Crystal, Functional, Density ρ [g/cm^3]
amorphous Ge59Te41, an ML model of a learned potential, 5.3
a-(SiO₂)₀.₈₃(Y₂O₃)₀.₀₉₄(Ta₂O₅)₀.₀₇₆, an ML model of a learned potential, 3.3
amorphous As14Si15Se71, an ML model of a learned potential, 3.7
a-Ge₄As₂₄Sb₁₅S₅₇ (at.%), an ML model of a learned potential, 3.4
a-(SiO₂)₀.₈₆₄(Al₂O₃)₀.₁₁₄(Ta₂O₅)₀.₀₂₃, an ML model of a learned potential, 2.5
amorphous Si85Ni15 oxide, an ML model of a learned potential, 2.3
a-Si₀.₅₅Al₀.₂₄La₀.₂₁O₀.₉₀₆N₀.₅₇₉, an ML model of a learned potential, 3.8
a-As₄₄Sb₈Se₄₈ (at.%), an ML model of a learned potential, 4.5
a-Ga₈Sb₁₁Se₃₁S₅₀ (at.%), an ML model of a learned potential, 3.6
a-(La₂O₃)₀.₅₃(Al₂O₃)₀.₂₀₉(SiO₂)₀.₂₆₁, an ML model of a learned potential, 5.1
a-Sr₀.₇₂Ge₀.₂₈O₀.₈₆₉N₀.₂₇₄, an ML model of a learned potential, 4.3
amorphous Te28Sb15Se57, an ML model of a learned potential, 5.1
a-Si₀.₆₅La₀.₂₈Sc₀.₀₇O₁.₃₂₇N₀.₃₃₂, an ML model of a learned potential, 3.9
a-Ge₁₂Si₇Sb₁₀Se₃₆S₃₅ (at.%), an ML model of a learned potential, 3.4
a-Sc₀.₆₂Si₀.₂₈La₀.₁O₁.₂₃₄N₀.₂₇₁, an ML model of a learned potential, 3.9
a-Sb₂₆Te₂₀Se₅₄ (at.%), an ML model of a learned potential, 5.3
a-Si₃₂As₂₅Se₁₁S₃₂ (at.%), an ML model of a learned potential, 2.7
amorphous Mg35La32Si20Y13 oxide, an ML model of a learned potential, 4.6
a-Si₀.₈₁Sc₀.₁₄Ta₀.₀₅O₁.₄₇₁N₀.₃₂₃, an ML model of a learned potential, 2.8
a-(SiO₂)₀.₇₂(TiO₂)₀.₂₈, an ML model of a learned potential, 2.5
a-Si₀.₄₅Al₀.₂₉Sc₀.₂Y₀.₀₆O₀.₈₆₃N₀.₅₇₅, an ML model of a learned potential, 3.2
a-Ge₁₀As₂₂S₆₈ (at.%), an ML model of a learned potential, 2.6
amorphous Si58Ta16Sr15Ti11 oxynitride with 23% N, an ML model of a learned potential, 3.9
a-Mg₃Sb₈Te₃₉Se₅₀ (at.%), an ML model of a learned potential, 5.1